Estimates for ideal, clean interfaces

{"formula": "W2B(001)/Yb(100) interface", "xc": "ML-r²SCAN+rVV10", "ideal work of separation (W_sep) [J/m²]": 2.9}